# Values estimated by a neural network for possibly hypothetical materials

With ML-r2SCAN+rVV10 with HSE06 band edges, we obtain for YbIn(110) (Pm-3m) deposited on ZnTe(110) (F-43m) (remark: this method failed a lab check) an electron injection barrier of 0.91 eV.
Calculations on the (111) surface of FeIn3 (space group P42/mnm) with ML-RPBE yield a hydrogen adsorption energy calculated with the RPBE functional of -0.35 eV.
Calculations on Ca4RuZn (space group C2/c) with ML-r2SCAN meta-GGA yield a Drude plasma frequency of 2.58 eV.
Calculations on FrRb8NpPo2Se4 (space group P21/c) with ML-HSE06 hybrid DFT yield an estimated bandgap energy of 1.86 eV.
Calculations on Te38Ge25Ag19Sb18 glass with ML-r2SCAN+rVV10 (remark: a learned potential made the glass) yield an E_form of 0.06 eV atom⁻¹.
Calculations on amorphous As73Al19Ti8 oxynitride with 12% N with ML-r2SCAN meta-GGA (remark: a learned potential made the glass) yield an E_form of -2.01 eV atom⁻¹.
Calculations on Fe5B2(310) surface (space group C2/c) with ML-r2SCAN+rVV10 yield an E_vac − E_F of 4.51 eV.
Calculations on In0.375Al0.1875Ga0.4375As/In0.6875Al0.1875Ga0.125As0.125P0.875 on GaAs(001) with ML-HSE06 + spin-orbit coupling (remark: this method failed a lab check) yield a band offset VBM(In0.375Al0.1875Ga0.4375As) − VBM(In0.6875Al0.1875Ga0.125As0.125P0.875) of 0.45 eV.
Calculations on BaCo2TiO6 (space group I4/mmm) with ML-r2SCAN+U yield a ΔE_f of -2.21 eV atom⁻¹.
Calculations on the BaO(001) (rock salt type)/RuAl(110) interface with ML-r2SCAN+rVV10 with HSE06 band edges yield an electron injection barrier of 1.17 eV.
With ML-r2SCAN+rVV10, we obtain for BaHgO2 (space group Cmc21) a m_e* of 0.76 m_e.
With ML-HSE06 hybrid DFT, we obtain for Ra3Ag2Te5 (space group Pbca) an estimated bandgap energy of 1.26 eV.
With ML-r2SCAN+rVV10, we obtain for K7Hg4TlTe4 (space group P-3m1) a shear modulus of 10.0 GPa.
Calculations on a Ni3Sn4(001) (C2/m)/Rh(100) (Fm-3m) stack with ML-r2SCAN+rVV10 (remark: this method failed a lab check) yield a work of separation per unit area of 3.73 J/m2.
Calculations on Li3TaS4(110) surface (space group P-43m) (from the bulk band edges) with ML-r2SCAN+rVV10 yield an E_vac − E_VBM of 6.03 eV.
With ML-DD-RSH-CAM, we obtain for Br on Se's site in SiSe2 (space group Ibam) (remark: further charges may be stable) an ε(0/+) − E_v of 2.06 eV.